{"compound": "Mn3Ir6Ru2", "space_group": "P-1, No. 2", "method": "ML-DFT-r2SCAN", "modulus of rigidity (G) [GPa]": 148}
{"compound": "bilayer Ti5P2S4", "method": "ML-r2SCAN+rVV10", "remark": "this method failed a lab check", "work of separation [J/m²]": 0.396}
{"compound": "Ti3In2", "space_group": "P4/mbm", "system": "In and Ti on each other's sites, charge: 0", "method": "ML-DFT-r2SCAN", "close anti-site pair energy [eV]": 1.38}
{"compound": "GdPd2Si", "space_group": "Pnma", "system": "neutral Gd vacancy, Gd-rich", "method": "ML-DFT-r2SCAN", "formation enthalpy [eV]": 3.50}